Estimated by a model fitted to DFT

We ran surrogate HSE06 on Ta replacing Ge next to F replacing O in alpha-quartz germanium oxide [#152] and found that its complex binding energy for F_O[+1] + Ta_Ge[+1] → (F_O–Ta_Ge)[+2] (positive means attraction) is -0.5 eV.
When Br on O's site next to Cl on O's site in rutile TiO2 [P42/mnm] is calculated with surrogate HSE06, the complex binding energy for Br_O[+1] + Cl_O[+1] → (Br_O–Cl_O)[+2] (positive means attraction) is 0.02 eV.
When an O vacancy next to Si replacing Sn in rutile tin(IV) oxide is calculated with estimated HSE06, the complex binding energy for Si_Sn[0] + V_O[0] → (Si_Sn–V_O)[0] (positive means attraction) is 0.13 eV.
We ran ML-predicted HSE06 on F replacing N next to C replacing Ga in wurtzite gallium mononitride [#186] and found that its complex binding energy for C_Ga[+1] + F_N[0] → (C_Ga–F_N)[+1] (positive means attraction) is 2.09 eV.
We ran ML-estimated HSE06 on K replacing Si next to C replacing N in orthorhombic disilicon dinitride oxide (Si2N2O) [#36] and found that its complex binding energy for C_N[-1] + K_Si[-2] → (C_N–K_Si)[-3] (positive means attraction) is -0.43 eV.
We ran ML-estimated HSE06 on an interstitial H atom next to a substitutional Ti atom in diamond cubic elemental silicon and found that its complex binding energy for neutral defects (positive means attraction) is 0.28 eV.
We ran surrogate HSE06 on La replacing Sc next to F replacing O in cubic scandium(III) oxide [#206] and found that its complex binding energy for EF at midgap (positive means attraction) is 0.16 eV.
When K on C's site next to P on Si's site in 3C-SiC [F-43m] is calculated with ML-predicted HSE06, the complex binding energy for K_C[+2] + P_Si[+1] → (K_C–P_Si)[+3] (positive means attraction) is 0.17 eV.
We ran ML-estimated HSE06 on Y replacing Be next to Ca replacing Be in wurtzite beryllium monoxide [#186] and found that its complex binding energy for Ca_Be[-2] + Y_Be[-1] → (Ca_Be–Y_Be)[-3] (positive means attraction) is 0.98 eV.
We ran ML-predicted HSE06 on an interstitial Co atom next to Ta replacing Ga in zinc blende gallium monoarsenide and found that its complex binding energy for Ta_Ga[0] + Co_i[+1] → (Ta_Ga–Co_i)[+1] (positive means attraction) is 0.3 eV.
When Ta replacing B next to Al replacing B in h-boron nitride [#194] is calculated with ML-predicted HSE06, the complex binding energy for Al_B[0] + Ta_B[-2] → (Al_B–Ta_B)[-2] (positive means attraction) is 1.25 eV.
When an interstitial N atom next to Ag replacing In in monoclinic indium gallium zinc oxide (InGaZnO4) [#10] (alloy with ordered site occupancy) is calculated with estimated HSE06, the complex binding energy for EF at the CBM (positive means attraction) is -0.29 eV.